Neural-network predictions for possibly hypothetical materials (not first-principles results):

[ML-DFT-HSE06] Sc2NiS4(211) slab (Fd-3m), from the bulk band edges: ionization potential (IP) = 6.2 eV
[ML-DFT-HSE06] Zn3Cl8(010) slab (Cm), from the bulk band edges: ionization potential (IP) = 8.4 eV
[ML-DFT-HSE06] GaLaBaS4(001) slab (C2/m), from the bulk band edges: ionization potential (IP) = 4.6 eV
[ML-r²SCAN+U] Ba2MnSi2O7Cl (P4bm), (101) surface, from the bulk band edges: ionization potential (IP) = 5.6 eV
[ML-DFT-r2SCAN] CrCs2O4(001) slab (Pnma), from the bulk band edges: ionization potential (IP) = 5.6 eV
[ML-DFT-r2SCAN] LaAcAs2O8(10-10) slab (P6_3/mmc), from the bulk band edges: ionization potential (IP) = 7.4 eV
[ML-DFT-HSE06] Zn2GeO4(21-31) slab (R-3), from the bulk band edges: ionization potential (IP) = 8.4 eV
[ML-r²SCAN+U] CrGeMoO6(100) slab (P4_2nm), from the bulk band edges: ionization potential (IP) = 7.4 eV
[ML-DFT-HSE06] Al2BeSiN4(010) slab (Pc), from the bulk band edges: ionization potential (IP) = 6.8 eV
[ML-DFT-HSE06] InCrN2 (R-3m), (10-11) surface, from the bulk band edges: ionization potential (IP) = 4.8 eV
[ML-DFT-r2SCAN] Pu2La5O12(401) slab (C2/m), from the bulk band edges: ionization potential (IP) = 4.6 eV
[ML-DFT-HSE06] HfBa6O8(111) slab (Fm-3m), from the bulk band edges: ionization potential (IP) = 2.6 eV
[ML-DFT-HSE06] zircon-type VEuO4(001) slab, from the bulk band edges: ionization potential (IP) = 8.6 eV
[ML-DFT-r2SCAN] TaDyO4(11-1) slab (C2/c), from the bulk band edges (remark: 4f levels left out): ionization potential (IP) = 5.8 eV
[ML-DFT-r2SCAN] ZrCe3O8(211) slab (Pm-3m), from the bulk band edges: ionization potential (IP) = 6.4 eV
[ML-DFT-HSE06] C12H6Br2Cu2MnN8(100) slab (C2/c), from the bulk band edges: ionization potential (IP) = 6.0 eV
[ML-DFT-HSE06] GaMn2SbO6(010) slab (P2_1/c), from the bulk band edges: ionization potential (IP) = 6.8 eV
[ML-DFT-r2SCAN] V4SrO11(10-12) slab (P6_322), from the bulk band edges: ionization potential (IP) = 8.1 eV
[ML-DFT-r2SCAN] SrTaF7 (P21/m), (001) surface, from the bulk band edges: ionization potential (IP) = 10.2 eV
[ML-DFT-HSE06] spinel Y2ZnSe4(100) slab, from the bulk band edges: ionization potential (IP) = 6.1 eV
[ML-DFT-r2SCAN] ZrMnO3(11-20) slab (R3c), from the bulk band edges: ionization potential (IP) = 5.8 eV
[ML-DFT-r2SCAN] VSmO4(10-11) slab (R-3), from the bulk band edges (remark: 4f levels left out): ionization potential (IP) = 6.6 eV
[ML-DFT-HSE06] Sc2STe4 (C2/m), (112) surface, from the bulk band edges: ionization potential (IP) = 5.4 eV
[ML-DFT-r2SCAN] Ca3Sr4SiO9(111) slab (Pmmn), from the bulk band edges: ionization potential (IP) = 3.4 eV